ML-r2SCAN predicts that BaAg2Zn5 (space group Immm) has a formation energy per atom of -0.1 eV/atom.
ML-r²SCAN+U predicts that Y4PbTi3O12 (space group P-1) has a formation energy per atom of -3.4 eV/atom.